Neural-network predictions for real and hypothetical materials (not calculations)

We ran ML-r2SCAN meta-GGA on Ca2Hf3Si2O12 (space group I-42m) (remark: without LO-TO splitting) and found that its highest Γ-point phonon frequency is 973 cm^-1.
When melt-quenched amorphous Te68Si15Ga14As3 is calculated with ML-r2SCAN+rVV10 (remark: a learned potential made the glass), the energy of formation is -0.1 eV atom⁻¹.
When an Al0.6875Ga0.3125As0.1875P0.8125/Al0.875Ga0.125As0.0625P0.9375 heterostructure on GaAs(001) is calculated with ML-HSE06 + SOC (remark: this method failed a lab check), the valence-band offset (Al0.6875Ga0.3125As0.1875P0.8125 minus Al0.875Ga0.125As0.0625P0.9375) is 0.2 eV.
When Ti2Pd on InP(001) is calculated with ML-r2SCAN meta-GGA, the interfacial energy γ is -0.4 J/m².